According to ML-r²SCAN, DyAgSn [P6₃mc] has an RMS Fermi velocity of 5.2 ×10⁵ m/s.
According to ML-r²SCAN, Y₃ScZn₁₂ [P4/mmm] has an RMS Fermi velocity of 5.9 ×10⁵ m/s.
According to ML-r²SCAN, La₅Pt₂As₅ [C2/m] has an RMS Fermi velocity of 3.0 ×10⁵ m/s.
According to ML-r²SCAN, Ta₄Nb₃V [P4/mmm] has an RMS Fermi velocity of 4.2 ×10⁵ m/s.
According to ML-r²SCAN, Ca₂SiPt₃ [R-3m] has an RMS Fermi velocity of 6.7 ×10⁵ m/s.
At the ML-r²SCAN level, Y₃ZnC [Pbam] shows an RMS Fermi velocity of 2.2 ×10⁵ m/s.
According to ML-r²SCAN, CaAgAl [P-6m2] has an RMS Fermi velocity of 7.8 ×10⁵ m/s.
At the ML-r²SCAN level, CuInCrS4 [I4/mmm] shows an RMS Fermi velocity of 2.2 ×10⁵ m/s.